This document contains no calculations or measurements, only machine-learned estimates of what each named method would give. Some random noise has been added.

[ML-estimated r2SCAN] The relaxed interfacial work of separation for Ir(111) in contact with O-ended delafossite-type PtCoO2(0001) across an interface containing an amount of S equivalent to 0.86 ML (remark: not checked against measurements) is 0.1 J/m².
Evaluating the pair dissociation energy (energy needed to split the neutral pair into isolated neutral defects) for zinc-blende GaSb containing one Y atom in place of a host Ga atom and Co at an interstitial site as nearest neighbours with ML-estimated HSE06 gives 1.7 eV.
Our ML-estimated r2SCAN estimate of the work of adhesion (energy per area to part the interface into relaxed surfaces, leaving the impurity where the energy is lower) for a layer of Ir(001) on a substrate of ZrO2(-111) (baddeleyite structure) with N at a dose of 6.8e14 cm^-2 sandwiched between them (remark: not checked against measurements) is 0.53 J/m2.
For the defect in silicon made by adding interstitial Pt to a complex of one vacancy and two Zn on adjoining lattice sites (remark: all defects neutral), the binding energy of the added interstitial expected from ML-estimated HSE06 is about 3.8 eV.
[ML-estimated r2SCAN] The relaxed work of separation (cost per unit area of detaching the film, with the impurity on the more favourable face) for an interface holding an amount of P equivalent to 1.14 ML between Bi(0001) and Ta-ended 211 MAX-type Ta2AlC(0001) (remark: not checked against measurements) is 0.4 J/m².
If you need the impurity-modified work of separation for Au(111) bonded to B-ended aluminium diboride-type NbB2(0001) with S at 1/2 monolayer coverage in between (remark: not checked against measurements), ML-estimated r2SCAN gives about 0.2 J/m2.
ML-estimated HSE06 | the first-neighbour pair formed by an extra Na atom between lattice sites and one Bi atom in place of a host Ge atom in SiGe, ordered as zinc blende (the real alloy is random) | pair binding strength (energy by which the neutral pair lies below its separate neutral constituents) | 0.0 eV
The binding energy (neutral pair relative to its separate neutral parts, positive if bound) obtained with ML-estimated HSE06 for GaP containing Cu substituting for Ga and Ni at an interstitial site as nearest neighbours is about 2.1 eV.
The predicted dopant segregation energy (positive if the dopant prefers the semiconductor interior to every interface site) for a single Hf interstitial placed at the EuSi2 (ThSi2 type)-on-Si(110) interface (remark: an idealized interface), using ML-estimated r2SCAN, is -3.12 eV.
The binding energy (drop in energy from two distant neutral defects to one neutral pair) obtained with ML-estimated HSE06 for one Cr atom in an interstitial position in the first coordination shell of Ti at an interstitial site in germanium is 1.26 eV.
The work of adhesion (energy per area to part the interface into relaxed surfaces, leaving the impurity where the energy is lower) for Rh(111) on corundum-type In2O3(0001) with F impurities at 8.9e14 cm⁻² where the two meet (remark: not checked against measurements), according to ML-estimated r2SCAN, is 1.08 J/m².
For the binding energy (cost of moving the two defects far apart, all species neutral) of one Cl atom in place of a host Se atom paired with interstitial W at nearest-neighbour distance in WSe2 (P63/mmc), ML-estimated HSE06 yields 1.6 eV.
Modelling Na at a site normally held by Ge and an interstitial O atom on neighbouring sites in Ge with ML-estimated HSE06, one finds that the neutral complex binding energy is 1.66 eV.
Entry for one Ni atom in an interstitial position at the junction of Ni2In (relaxed from COD 7063465) and Ge(110) (remark: an idealized interface): ML-estimated r2SCAN solute segregation energy (energy with the dopant at its preferred interface site less that with it in the semiconductor) = about -2.16 eV.
[ML-estimated r2SCAN] The minimum segregation energy (interface minus semiconductor interior, at the most favourable site) for substitutional Bi on the Si site at the interface between VRh3 and SiGe(001) (remark: an idealized interface) is about -1.19 eV.
In this work, the relaxed separation work for a film of Cu(111) on B-ended CuAl2-type Mo2B(001) with 1.1e15 atoms/cm² of S at the interface (remark: not checked against measurements) at the ML-estimated r2SCAN level is about 0.9 J/m².
What does ML-estimated r2SCAN give for the interfacial segregation energy of a single Cu interstitial at the Ni2Si/Ge(111) interface (remark: an idealized interface)? -2.17 eV.
In this work, the impurity-modified work of separation for the V(110)/PbF2(111) (fluorite structure) interface after the addition of Mg at a dose of 8.9e14 cm^-2 (remark: this method failed a lab check: a work of adhesion's change between two substrates) at the ML-estimated r2SCAN+rVV10 level is 1.9 J/m2.
